Estimated by a model fitted to DFT

Calculations on a PbSe(100)/CaO2H2(0001) junction with ML-predicted r²SCAN+rVV10 yield a work of separation (WoS) of 0.3 J m⁻².
Calculations on the Ni(111)–B-terminated MoB2(0001) interface with ML-predicted r²SCAN+rVV10 (remark: this method has passed no lab check, and failed one on pairs that react) yield an interfacial cleavage energy of 4.5 J m⁻².
With ML-predicted r²SCAN+rVV10, we obtain for a NiSb(10-10)/TaN(10-10) [P-62m] junction a work of separation (WoS) of 2.5 J m⁻².
Calculations on a Ni2Si(001)/Pt2Ge(11-21) junction with ML-predicted r²SCAN+rVV10 yield a work of separation (WoS) of 3.2 J m⁻².
With ML-predicted r²SCAN+rVV10, we obtain for a CuAu(110)/Cu2CdSnS4(103) junction (remark: this method failed a lab check: work of separation) a work of separation (WoS) of 1.2 J m⁻².
Calculations on a Pt(100)/Nb2C(100) junction with ML-predicted r²SCAN+rVV10 yield a work of separation (WoS) of 4.9 J m⁻².
Calculations on Pnma PtSi(011) on P63/mmc Lu(10-10) with ML-predicted r²SCAN+rVV10 yield a work of separation (WoS) of 4.2 J m⁻².
With ML-predicted r²SCAN+rVV10, we obtain for F-43m CuCl(100) on Fm-3m NaCl(100) a work of separation (WoS) of 0.4 J m⁻².
Calculations on a TiTe2(0001)/ZnGeN2(100) junction with ML-predicted r²SCAN+rVV10 (remark: this method failed a lab check: work of separation) yield a work of separation (WoS) of 0.6 J m⁻².
With ML-predicted r²SCAN+rVV10, we obtain for P63/mmc Co(10-10) on P3221 SiO2(10-11) (remark: this method failed a lab check: work of separation) a work of separation (WoS) of 2.2 J m⁻².
With ML-predicted r²SCAN+rVV10, we obtain for a V3B4(001)/Hf(10-11) junction a work of separation (WoS) of 5.2 J m⁻².
Calculations on a PaN(111)/TiW(110) [bcc (110)] junction with ML-predicted r²SCAN+rVV10 yield a work of separation (WoS) of 3.8 J m⁻².
With ML-predicted r²SCAN+rVV10, we obtain for P63/mmc Os(10-10) on R-3m Ti5Al2C3(0001) a work of separation (WoS) of 5.7 J m⁻².
With ML-predicted r²SCAN+rVV10, we obtain for a BeO(10-10)/Na3OCl(110) junction a work of separation (WoS) of 0.8 J m⁻².
Calculations on a Sc2C(0001)/rhombohedral Ga2O3(0001) junction with ML-predicted r²SCAN+rVV10 (remark: this method failed a lab check: work of separation) yield a work of separation (WoS) of 2.8 J m⁻².
Calculations on a VP(10-10)/ZnAl2Te4(100) junction with ML-predicted r²SCAN+rVV10 (remark: this method failed a lab check: work of separation) yield a work of separation (WoS) of 0.7 J m⁻².
With ML-predicted r²SCAN+rVV10, we obtain for P63/m Nb3S4(10-10) on Amm2 KNbO3(010) (remark: this method failed a lab check: work of separation) a work of separation (WoS) of 1.5 J m⁻².
Calculations on an In(101)/CoGe2(111) junction with ML-predicted r²SCAN+rVV10 yield a work of separation (WoS) of 1.5 J m⁻².
Calculations on Pm-3m Pd3Sn(100) on P21/c Ca3WO6(001) with ML-predicted r²SCAN+rVV10 (remark: this method failed a lab check: work of separation) yield a work of separation (WoS) of 1.4 J m⁻².
Calculations on a TbMg(110)/TiAlN2(001) [rock salt (100)] junction with ML-predicted r²SCAN+rVV10 yield a work of separation (WoS) of 2.1 J m⁻².
Calculations on a BiO2(100)/Cu2WS4(001) junction with ML-predicted r²SCAN+rVV10 yield a work of separation (WoS) of 0.3 J m⁻².
With ML-predicted r²SCAN+rVV10, we obtain for Im-3m Mo(110) on I4/mmm RbAgO(101) (remark: this method failed a lab check: work of separation) a work of separation (WoS) of 0.5 J m⁻².
Calculations on a LaRh(010)/Ti2O(0001) junction with ML-predicted r²SCAN+rVV10 yield a work of separation (WoS) of 3 J m⁻².
With ML-predicted r²SCAN+rVV10, we obtain for a hexagonal La(0001)/TiGa3(101) junction a work of separation (WoS) of 2.8 J m⁻².
Calculations on Imm2 Cu2SnTe3(121) on I4/mcm Ta5Si3(110) with ML-predicted r²SCAN+rVV10 yield a work of separation (WoS) of 2.7 J m⁻².
Calculations on a LiAlSi(100)/GaAs(100) junction with ML-predicted r²SCAN+rVV10 yield a work of separation (WoS) of 3.4 J m⁻².
With ML-predicted r²SCAN+rVV10, we obtain for a LiGa(111)/TiTe2(0001) junction a work of separation (WoS) of 0.6 J m⁻².
With ML-predicted r²SCAN+rVV10, we obtain for a TaB2(0001)/Mo5Si3(101) junction a work of separation (WoS) of 5 J m⁻².
With ML-predicted r²SCAN+rVV10, we obtain for a NbSb2(001)/W5Si3(100) junction a work of separation (WoS) of 2.4 J m⁻².
With ML-predicted r²SCAN+rVV10, we obtain for a Co2FeAl(110)/Ru(0001) junction a work of separation (WoS) of 5.3 J m⁻².
Calculations on I41md NbP(001) on Fm-3m Au(111) with ML-predicted r²SCAN+rVV10 yield a work of separation (WoS) of 3.6 J m⁻².
Calculations on a LaZn(110)/PaAs(100) junction with ML-predicted r²SCAN+rVV10 yield a work of separation (WoS) of 1.7 J m⁻².